Within ML-HSE06, intermetallic RhIrZnAl (space group F4̄3m) is found to have a predicted E_gap of 0.00 eV. tantalum vanadium germanide (Ta₂₁V₃Ge₃₂) (space group Cmc2₁) was studied in ML-r2SCAN, where its bare plasma frequency ω_pl equals 1.99 eV. The (101̄0) surface of gallium aluminum oxide (GaAl₁₁O₁₇) (space group P6₃/mmc) was studied in ML-r2SCAN, where its surface energy γ equals 1.61 J/m². Within ML-r2SCAN+rVV10 with HSE06 band edges, the Co(0001)/Al₂SiO₅(101) interface is found to have an n-type Schottky barrier of 2.93 eV.